Surrogate-model predictions

crystal & theory & remark & interfacial work of separation [J m-2] \\
\hline
RbDyO$_{2}$ (10$\bar{1}$4) deposited on CuAlS$_{2}$ (110) & surrogate r2SCAN+rVV10 & - & 0.95 \\
cubic PbTiO$_{3}$ (110) deposited on KYS$_{2}$ (10$\bar{1}$4) & surrogate r2SCAN+rVV10 & - & 1.06 \\
Y$_{2}$BiO$_{2}$ (001) deposited on CaCl$_{2}$ (110) & surrogate r2SCAN+rVV10 & this method failed a lab check: work of separation & 0.69 \\
CuAl$_{2}$ (110) deposited on Pt$_{3}$Si (11$\bar{1}$) & surrogate r2SCAN+rVV10 & - & 3.75 \\
Mn$_{2}$Au (110) deposited on GaAs (100) & surrogate r2SCAN+rVV10 & this method failed a lab check: work of separation & 1.66 \\
Sn (100) deposited on AuZn (110) & surrogate r2SCAN+rVV10 & - & 1.4 \\
Pt$_{3}$Si (110) deposited on W$_{2}$B (211) & surrogate r2SCAN+rVV10 & - & 4.46 \\
SmRh (111) deposited on MoB (001) & surrogate r2SCAN+rVV10 & - & 3.4 \\
LuPd (110) deposited on TiSb$_{2}$ (110) & surrogate r2SCAN+rVV10 & - & 2.22 \\
Ta$_{3}$Al$_{2}$C (110) deposited on Nb (110) & surrogate r2SCAN+rVV10 & - & 4.03 \\
P4/mmm K2PdCl4(100) on I-42d CuInSe2(101) & surrogate r2SCAN+rVV10 & - & 0.21 \\
YRh$_{2}$ (111) deposited on W$_{5}$Si$_{3}$ (101) & surrogate r2SCAN+rVV10 & - & 4.29 \\